Please note that all values here are machine-learned estimates of the indicated method's results, not actual calculations or measurements. Some random noise has been added.

For reference, the surrogate HSE06 hybrid DFT binding energy (positive if they attract) (between neutral defects) for a Cl–Ni defect pair (Cl(S)–Ni(Zn)) in zinc blende ZnS is 1.39 eV.
The binding energy (positive if they attract) (between neutral defects) for the Ni_B-W_B complex in h-BN, according to surrogate HSE06 hybrid DFT, is 1.9 eV.
Next is a substitutional beryllium impurity at the zinc site adjacent to an interstitial gold atom (Be_Zn–Au_i) in cubic zinc sulfide, where surrogate HSE06 hybrid DFT puts the binding energy (positive if they attract) (between neutral defects) at about 0.8 eV.
According to surrogate HSE06 hybrid DFT, the binding energy (positive if they attract) (between neutral defects) for a pair made of an interstitial silver atom and an interstitial carbon atom (Ag$_{i}$–C$_{i}$) in cubic MgO (Fm$\bar{3}$m) equals about 4.7 eV.
For B on In's site next to Cl on P's site in zinc-blende InP (F-43m), the pairing energy (isolated defects minus complex) for neutral pair from neutral constituents at the surrogate HSE06 hybrid DFT level of theory is about 1.0 eV.
Note that the surrogate HSE06 hybrid DFT binding energy of the complex (isolated defects minus complex) for neutral pair from neutral constituents for C on O's site next to Cu on Zr's site in monoclinic ZrO2 (P21/c) is 3.4 eV.
For B on In's site next to Ca on In's site in CuAu-I ordered InGaAs2 (P-4m2, an ordered alloy), we find the surrogate HSE06 hybrid DFT binding energy (positive if they attract) (between neutral defects) to be about 0.5 eV.
What does surrogate HSE06 hybrid DFT give for the E_bind (neutral pair from neutral constituents, energy released on pairing) of interstitial Al next to interstitial C in rutile SnO2 (P42/mnm)? about 0.9 eV.
For the binding energy (energy released on pairing) for neutral pair from neutral constituents for interstitial Li next to interstitial Sc in InGaZnO4 (P2/m, an ordered alloy), the surrogate HSE06 hybrid DFT value is 0.53 eV.
Our surrogate HSE06 hybrid DFT estimate of the pairing energy for neutral defects (energy released on pairing) for a defect pair of a vanadium interstitial and a vacant oxygen site in α-quartz GeO2 (P3_121, trigonal) is about 2.37 eV.
Property: complex binding energy for neutral defects (energy cost of separating the pair); system: the chlorine-palladium pair (Cl_{i}–Pd_{i}) in rhombohedral lanthanum aluminum oxide; surrogate HSE06 hybrid DFT value: 3.8 eV.
Going by surrogate HSE06 hybrid DFT, the association energy (neutral defects, energy released on pairing) for a Re substitutional on Zn neighboring a Si substitutional on O in InGaZnO4 (P2/m, ordered alloy) should be about 2.5 eV.
